Estimates, from a fitted model

# ML-estimated compression modulus [GPa]; ML-estimated highest phonon frequency [cm⁻¹]
La2Y5F21 | 99, 500
CrRhNi | 199, 250
Te2Pd0.83Au0.17 | 63, 180
Nd6Mn23 | 75, 260
BSe | 41.0, 1000
YCoSbO | 102, 480
PbMnO2 | 65, 500
KCaCl3 | 23.7, 270
SrCaZnOsO6 | 151, 760
Yb4Ir7P6 | 187, 430
Fe1.95Co0.05Mn2O7 | 191, 710
Bi2P2Pd3Tb2 | 98, 340
InH10Se2I5O | 9.6, 2500
SrFe2(SiO4)2 | 91, 1100
Sr13Si10H12Se34F10 | 31.7, 1500
Ni4Sb10.96Sn1.04 | 88, 220
Zr1.9Pd2Si1.1 | 162, 350
Eu2Si4O11 | 93, 1100
CoEu4 | 17.0, 130
Hf3SO9 | 148, 1200
AgB | 122, 960
ZnSr3Ti4O12 | 157, 780
B2Pt | 274, 860
Y2Si2PbS8 | 47.3, 560